Estimates for ideal, clean interfaces

We ran estimated r2SCAN+rVV10 on Sr(001) on Ta-terminated TaB<sub>2</sub>(0001) (remark: this method has passed no lab check, and failed one on pairs that react) and found that its separation work is 1.75 J/m².
When cubic Pt(110) grown on cubic ScS(100) is calculated with estimated r2SCAN+rVV10, the ideal work of separation (W<sub>sep</sub>) is 3.21 J/m².
We ran estimated r2SCAN+rVV10 on Zr(0001) on W2C(101) (ζ-Fe2N structure) (remark: this method has passed no lab check, and failed one on pairs that react) and found that its separation work is 4.76 J/m².
We ran estimated r2SCAN+rVV10 on cubic TmIn<sub>3</sub>(100) grown on tetragonal RbAlF<sub>4</sub>(001) (remark: this method failed a lab check: work of separation) and found that its ideal work of separation (W<sub>sep</sub>) is 0.27 J/m².
We ran estimated r2SCAN+rVV10 on cubic Ta(110) grown on monoclinic Ta<sub>2</sub>Te<sub>3</sub>(20-1) and found that its ideal work of separation (W<sub>sep</sub>) is 1.47 J/m².
When Pbam Y4C5(110) on Pmn21 Ag3PS4(010) is calculated with estimated r2SCAN+rVV10 (remark: this method failed a lab check: work of separation), the ideal work of separation (W<sub>sep</sub>) is 1.69 J/m².
When hexagonal LiNbO<sub>2</sub>(0001) grown on orthorhombic RbO(011) is calculated with estimated r2SCAN+rVV10, the ideal work of separation (W<sub>sep</sub>) is 1.06 J/m².
When rhombohedral CdCl<sub>2</sub>(0001) grown on tetragonal CaWO<sub>4</sub>(112) is calculated with estimated r2SCAN+rVV10, the ideal work of separation (W<sub>sep</sub>) is 0.25 J/m².
We ran estimated r2SCAN+rVV10 on Pm-3m HoHg(111) on Fm-3m LaN(100) (remark: this method failed a lab check: work of separation) and found that its ideal work of separation (W<sub>sep</sub>) is 1.63 J/m².
When orthorhombic Zn<sub>2</sub>PN<sub>3</sub>(100) grown on 4H SiC(11-20) is calculated with estimated r2SCAN+rVV10, the ideal work of separation (W<sub>sep</sub>) is 3.69 J/m².
We ran estimated r2SCAN+rVV10 on P-6m2 ZrTe(11-20) on Pm-3n V3Si(110) and found that its ideal work of separation (W<sub>sep</sub>) is 2.86 J/m².
When cubic NdSe(100) grown on rhombohedral RbDyS<sub>2</sub>(0001) is calculated with estimated r2SCAN+rVV10 (remark: this method failed a lab check: work of separation), the ideal work of separation (W<sub>sep</sub>) is 0.22 J/m².
When hexagonal TaB<sub>2</sub>(10-11) grown on orthorhombic TiB(210) is calculated with estimated r2SCAN+rVV10, the ideal work of separation (W<sub>sep</sub>) is 3.81 J/m².
When cubic Cu(111) grown on cubic NdTe(100) is calculated with estimated r2SCAN+rVV10, the ideal work of separation (W<sub>sep</sub>) is 1.59 J/m².
We ran estimated r2SCAN+rVV10 on rhombohedral PdCoO<sub>2</sub>(0001) grown on rhombohedral CaCO<sub>3</sub>(10-14) (remark: this method failed a lab check: work of separation) and found that its ideal work of separation (W<sub>sep</sub>) is 1.44 J/m².
We ran estimated r2SCAN+rVV10 on TiSi<sub>2</sub>(010) (Fddd) grown on rhombohedral Bi<sub>2</sub>Te<sub>2</sub>Se(0001) (remark: this method failed a lab check: work of separation) and found that its ideal work of separation (W<sub>sep</sub>) is 0.69 J/m².
When hexagonal Zn(0001) grown on cubic LaZn(100) is calculated with estimated r2SCAN+rVV10, the ideal work of separation (W<sub>sep</sub>) is 1.99 J/m².
When rhombohedral Bi(01-12) grown on tetragonal CaWO<sub>4</sub>(101) is calculated with estimated r2SCAN+rVV10 (remark: this method failed a lab check: work of separation), the ideal work of separation (W<sub>sep</sub>) is 0.31 J/m².
When monoclinic MoO<sub>2</sub>(010) grown on cubic Pt(110) is calculated with estimated r2SCAN+rVV10, the ideal work of separation (W<sub>sep</sub>) is 1.7 J/m².
We ran estimated r2SCAN+rVV10 on rhombohedral Ga<sub>3</sub>PO<sub>7</sub>(11-20) grown on cubic PbTe(100) and found that its ideal work of separation (W<sub>sep</sub>) is 1.51 J/m².
When cubic CoGa(110) grown on cubic NaBr(110) is calculated with estimated r2SCAN+rVV10 (remark: this method failed a lab check: work of separation), the ideal work of separation (W<sub>sep</sub>) is 0.63 J/m².
When cubic HoS(100) grown on monoclinic ScTaO<sub>4</sub>(110) is calculated with estimated r2SCAN+rVV10 (remark: this method failed a lab check: work of separation), the ideal work of separation (W<sub>sep</sub>) is 1.22 J/m².
We ran estimated r2SCAN+rVV10 on P63/mmc Ru(10-10) on Pnma Ca3SiO(100) (remark: this method failed a lab check: work of separation) and found that its ideal work of separation (W<sub>sep</sub>) is 2.28 J/m².
When cubic YB<sub>12</sub>(110) grown on cubic MgIn<sub>2</sub>S<sub>4</sub>(100) is calculated with estimated r2SCAN+rVV10 (remark: this method failed a lab check: work of separation), the ideal work of separation (W<sub>sep</sub>) is 1.68 J/m².